Estimated by a model fitted to DFT

film of Cu3Au(111) [Pm-3m] on ScB2(0001) [P6/mmm]
functional: estimated r2SCAN+rVV10
work of separation W_sep: 3.9 J m-2

I-42m Cu2CdGeTe4(001) on Fm-3m NaI(100)
functional: estimated r2SCAN+rVV10
work of separation W_sep: 0.3 J m-2

film of W(100) [Pm-3n] on SiO2(001) [P41212]
functional: estimated r2SCAN+rVV10
remark: this method failed a lab check: work of separation
work of separation W_sep: 3.1 J m-2

film of CuCl(110) [F-43m] on Ag2ZnSnS4(001) [I-42m]
functional: estimated r2SCAN+rVV10
work of separation W_sep: 0.3 J m-2

film of TbN(100) [Fm-3m] on Fe2O3(0001) [R-3c]
functional: estimated r2SCAN+rVV10
work of separation W_sep: 2.3 J m-2

film of CuRhO2(10-14) [R-3m] on ScNiBi(110) [F-43m]
functional: estimated r2SCAN+rVV10
work of separation W_sep: 2.6 J m-2

film of Hf2Ge(211) [I4/mcm] on CuInS2(101) [I-42d]
functional: estimated r2SCAN+rVV10
remark: this method failed a lab check: work of separation
work of separation W_sep: 2.1 J m-2

film of HgIn(11-20) [R-3m] on WC(10-10) [P-6m2]
functional: estimated r2SCAN+rVV10
work of separation W_sep: 1.7 J m-2

film of BaAg2(011) [Imma] on Al(111) [Fm-3m]
functional: estimated r2SCAN+rVV10
work of separation W_sep: 1.3 J m-2

film of WSi2(110) [I4/mmm] on TaB2(10-11) [P6/mmm]
functional: estimated r2SCAN+rVV10
work of separation W_sep: 3.1 J m-2

film of MgPd(110) [Pm-3m] on VRh3(100) [Pm-3m]
functional: estimated r2SCAN+rVV10
work of separation W_sep: 3.5 J m-2

Cu(001)/corundum-structured Al2O3(01−12)
functional: estimated r2SCAN+rVV10
remark: this method failed a lab check: a work of adhesion's change between two substrates
work of separation W_sep: 1.1 J m-2

film of Ta3Al2C(100) [P4132] on ZrRu(100) [Pm-3m]
functional: estimated r2SCAN+rVV10
work of separation W_sep: 5.6 J m-2

film of TiSi(110) [Pnma] on ZrAl3(001) [I4/mmm]
functional: estimated r2SCAN+rVV10
work of separation W_sep: 2.4 J m-2

film of Zn3P2(100) [P42/nmc] on KMgF3(100) [Pm-3m]
functional: estimated r2SCAN+rVV10
work of separation W_sep: 0.5 J m-2

film of YSi2(10-10) [P6/mmm] on Cu(111) [Fm-3m]
functional: estimated r2SCAN+rVV10
work of separation W_sep: 2.5 J m-2

film of InVO4(010) [Cmcm] on GeO2(100) [P42/mnm]
functional: estimated r2SCAN+rVV10
work of separation W_sep: 0.8 J m-2

Bi(0001)/MoO2(100)
functional: estimated r2SCAN+rVV10
remark: this method has passed no lab check, and failed one on pairs that react
work of separation W_sep: 0.6 J m-2

film of Bi2Ir2O7(100) [Fd-3m] on Ta3Al2C(100) [P4132]
functional: estimated r2SCAN+rVV10
work of separation W_sep: 5 J m-2

film of HfMo2(111) [Fd-3m] on Mo(110) [Im-3m]
functional: estimated r2SCAN+rVV10
work of separation W_sep: 5.8 J m-2

film of Na2O(111) [Fm-3m] on Bi4O7(010) [P-1]
functional: estimated r2SCAN+rVV10
work of separation W_sep: 1.3 J m-2

Cu(111)/Ni2B(112)
functional: estimated r2SCAN+rVV10
remark: this method has passed no lab check, and failed one on pairs that react
work of separation W_sep: 3.6 J m-2

film of Rh2P(100) [Fm-3m] on ZrB12(100) [Fm-3m]
functional: estimated r2SCAN+rVV10
work of separation W_sep: 4.9 J m-2

film of BaNbO3(111) [Pm-3m] on SrSn(001) [Cmcm]
functional: estimated r2SCAN+rVV10
work of separation W_sep: 1.4 J m-2